Surrogate-model predictions

tetragonal SrTiO3, Ca_Sr-Zn_Ti pair; estimated HSE06; binding energy of the 0 complex: 0.04 eV